CsAgPS3 (C2/m, No. 12), (111) face by ML-r²SCAN+rVV10 => VBM depth below vacuum 4.84 eV
ZrPtS4 in bilayer form by ML-r²SCAN+rVV10 (remark: this method failed a lab check) => work of separation W_sep 0.305 J/m²
silicon-antimony-sulfur glass (16 at.% Si, 53 at.% Sb and 31 at.% S) by ML-r²SCAN with HSE06's shift (remark: a learned potential made the glass; this method failed a lab check) => estimated band gap energy by the Tauc method 0.51 eV
monoclinic Bi2In4S9(100)/hexagonal WSe2(0001) interface by ML-r²SCAN+rVV10 (remark: this method failed a lab check) => W_sep 0.19 J/m²
Al0.875Ga0.125N/In0.125Al0.875N on GaN(0001) by ML-HSE06 + SOC (remark: this method failed a lab check) => conduction band offset ΔE_c (positive if lower in Al0.875Ga0.125N) -0.52 eV
Ba2Sb2O5 (P21/c, No. 14) by ML-r²SCANh => static dielectric constant 20.6
MgLu4C3 (P63/mmc, No. 194) by ML-r²SCAN => bulk modulus K 82 GPa
Mo3S4 on 3C-SiC(110) by ML-r²SCAN => specific interface energy γ_i 2.06 J/m²